{"compound": "CsSrMg3Br9", "space_group": "I4_1/a", "method": "ML-r2SCAN+U+rVV10", "hole eff. mass [m0]": 5.9}